Machine-learning estimates, not calculations

When Pnma NiSi(111) with a P63/mmc Ti3SiC2(10-12) overlayer is calculated with estimated r²SCAN+rVV10, the ideal work of separation (W_sep) is 3.18 J/m².

We ran estimated r²SCAN+rVV10 on I-42d CuGaSe2(110) with a Pm-3m YbPd(110) overlayer (remark: this method failed a lab check: work of separation) and found that its ideal work of separation (W_sep) is 1.62 J/m².

We ran estimated r²SCAN+rVV10 on Pnna GeAsSe(001) with a Fm-3m PmPo(100) overlayer (remark: this method failed a lab check: work of separation) and found that its ideal work of separation (W_sep) is 0.63 J/m².

When P42/mnm CrO2(100) on I-42d CdSnAs2(110) is calculated with estimated r²SCAN+rVV10 (remark: this method failed a lab check: work of separation), the ideal work of separation (W_sep) is 1.13 J/m².

When F-43m AgI(110) with an I4mm BaSrTi2O6(100) [perovskite (110)] overlayer is calculated with estimated r²SCAN+rVV10, the ideal work of separation (W_sep) is 0.62 J/m².

We ran estimated r²SCAN+rVV10 on the N-terminated tungsten carbide-structured TaN(0001)–Ca(111) interface (remark: this method has passed no lab check, and failed one on pairs that react) and found that its separation work is 4.53 J/m².

We ran estimated r²SCAN+rVV10 on Fm-3m GeTe(110) with an I41/amd YSi2(101) overlayer (remark: this method failed a lab check: work of separation) and found that its ideal work of separation (W_sep) is 1 J/m².

When the LiCl(110)–CoAl(110) interface is calculated with estimated r²SCAN+rVV10 (remark: this method failed a lab check: a work of adhesion's change between two substrates), the separation work is 0.38 J/m².

We ran estimated r²SCAN+rVV10 on C2/m MgV2O6(10-1) with a Cmcm TiSi2(010) overlayer (remark: this method failed a lab check: work of separation) and found that its ideal work of separation (W_sep) is 2.02 J/m².

We ran estimated r²SCAN+rVV10 on Pa-3 CuS2(100) with a Pm-3m Pd3Sn(100) overlayer and found that its ideal work of separation (W_sep) is 1.93 J/m².

When Cmcm BaCu4S3(010) with a P-6m2 GaSe(0001) overlayer is calculated with estimated r²SCAN+rVV10, the ideal work of separation (W_sep) is 0.35 J/m².

When Immm Na2PtO2(011) with a P63/mmc Mg(0001) overlayer is calculated with estimated r²SCAN+rVV10 (remark: this method failed a lab check: work of separation), the ideal work of separation (W_sep) is 0.85 J/m².

We ran estimated r²SCAN+rVV10 on Fd-3m LiZn(111) with a Pm-3m PdCu3(100) overlayer and found that its ideal work of separation (W_sep) is 2.53 J/m².

We ran estimated r²SCAN+rVV10 on R-3 MgTiO3(01-12) with a Fm-3m CaF2(110) overlayer and found that its ideal work of separation (W_sep) is 0.97 J/m².

We ran estimated r²SCAN+rVV10 on Fm-3m CoSi2(111) with a P63/mmc Nb2GaC(10-10) overlayer and found that its ideal work of separation (W_sep) is 2.4 J/m².

When I4/mmm Pt2Si(112) with a P4/mmm BaNb4O6(001) overlayer is calculated with estimated r²SCAN+rVV10, the ideal work of separation (W_sep) is 1.52 J/m².